Hf<sub>2</sub>Si<sub>3</sub>Te in Cmcm, No. 63, neutral vacant Te site (VTe) by ML-r2SCAN+rVV10 => M<sub>tot</sub>(with vacancy) − M<sub>tot</sub>(pristine) 0.002 μB
Ti2CuP in P3 by ML-DFT (r2SCAN) (remark: probably metallic, and in good metals electrons carry most of the heat) => minimum lattice thermal conductivity κ<sub>min</sub> 1.39 W/m-K
Fe<sub>2</sub>Sr<sub>3</sub>O<sub>6</sub> in I4/mmm, No. 139 by ML-r2SCAN+U => vibrational free energy at 298 K 21 meV/atom
ordered AgGaTe<sub>1.5</sub>Se<sub>0.5</sub> in C2, No. 5, (001) slab, from the bulk band edges by ML-r2SCAN+rVV10 => electron affinity 4.42 eV